formula & space group & system & method & ΔE$_{f}$ [eV] \\
\hline
Hf-Mn-Pt compound HfMn$_{2}$Pt$_{9}$ & P4/mmm & neutral $\mathrm{V_{Pt}}$, under platinum-rich conditions & ML-DFT-r2SCAN & 1.64 \\
yttrium orthoaluminate & Pnma & neutral $\mathrm{V_{Al}}$, under aluminum-rich conditions & ML-DFT-r2SCAN & 13.34 \\
KNaMnAs$_{2}$O$_{6}$ & P2$_{1}$ & neutral $\mathrm{V_{O}}$, under oxygen-rich conditions & ML-r2SCAN+U & 2.74 \\
Ti-Nb-Pb compound Ti$_{4}$NbPb$_{5}$ & R-3m & neutral $\mathrm{V_{Pb}}$, under lead-rich conditions & ML-DFT-r2SCAN & 1.31 \\
calcium manganese germanide (Ca$_{2}$MnGe$_{2}$) & C2/m & neutral $\mathrm{V_{Ge}}$, under germanium-rich conditions & ML-DFT-r2SCAN & 2.28 \\
lanthanum zirconium nitride (La$_{3}$ZrN$_{4}$) & C2/c & neutral $\mathrm{V_{La}}$, under lanthanum-rich conditions & ML-DFT-r2SCAN & 2.98 \\
Y-Ag compound YAg$_{2}$ & I4/mmm & neutral $\mathrm{V_{Y}}$, under yttrium-rich conditions & ML-DFT-r2SCAN & 2.74 \\
K6AlO3 & P-1 & neutral K vacancy, K-rich & ML-DFT-r2SCAN & 1.26 \\
zirconium titanium nitride (Zr$_{2}$TiN$_{4}$) & P2$_{1}$/m & neutral $\mathrm{V_{N}}$, under nitrogen-rich conditions & ML-DFT-r2SCAN & 1.77 \\
lithium thorium sulfide (Li$_{2}$Th$_{3}$S$_{7}$) & P6$_{3}$ & neutral $\mathrm{V_{S}}$, under sulfur-rich conditions & ML-DFT-r2SCAN & 3.98 \\
mercury tin arsenide (HgSnAs$_{2}$) & I-42d & neutral $\mathrm{V_{Sn}}$, under tin-rich conditions & ML-r2SCAN+rVV10 & 1.80 \\
cesium zinc tin telluride (Cs$_{2}$ZnSnTe$_{4}$) & I-42m & neutral $\mathrm{V_{Te}}$, under tellurium-rich conditions & ML-r2SCAN+rVV10 & 1.48 \\
iron aluminum silicide (Fe$_{3}$Al$_{9}$Si) & Cmmm & neutral $\mathrm{V_{Fe}}$, under iron-rich conditions & ML-DFT-r2SCAN & 1.86 \\
Li-V-Zn-Al compound LiVZn$_{3}$Al & P-6 & neutral $\mathrm{Vac_{V}}$, under vanadium-rich conditions & ML-DFT-r2SCAN & 1.34 \\
Dy-Os-Sn compound Dy$_{2}$Os$_{2}$Sn & C2/c & neutral $\mathrm{V_{Sn}}$, under tin-rich conditions & ML-DFT-r2SCAN & 3.23 \\
Ag$_{2}$CdSnTe$_{3}$Se & Cm & neutral $\mathrm{V_{Te}}$, under tellurium-rich conditions & ML-r2SCAN+rVV10 & 1.51 \\
silver magnesium indium telluride (AgMg$_{2}$InTe$_{4}$) & I-42m & neutral $\mathrm{V_{In}}$, under indium-rich conditions & ML-r2SCAN+rVV10 & 3.70 \\
zirconium lanthanum sulfide (Zr$_{3}$LaS) & Cmcm & neutral $\mathrm{V_{La}}$, under lanthanum-rich conditions & ML-DFT-r2SCAN & 2.68 \\
Gd3Y2AsRuO13 & P-1 & neutral As vacancy, As-rich & ML-DFT-r2SCAN & 7.67 \\
ErMoN2 & Pnma & neutral N vacancy, N-rich & ML-DFT-r2SCAN & 2.36 \\
Y6MgAg5 & Immm & neutral Y vacancy, Y-rich & ML-DFT-r2SCAN & 1.81 \\
Ti-Ir-V compound Ti$_{2}$IrV$_{2}$ & I4/mmm & neutral $\mathrm{Vac_{V}}$, under vanadium-rich conditions & ML-DFT-r2SCAN & 2.19 \\
Cu3MoO6 & R3 & neutral O vacancy, O-rich & ML-DFT-r2SCAN & 2.14 \\
Sr$_{2}$GeTe$_{3}$ & Pnma & neutral $\mathrm{V_{Ge}}$, under germanium-rich conditions & ML-r2SCAN+rVV10 & 0.98 \\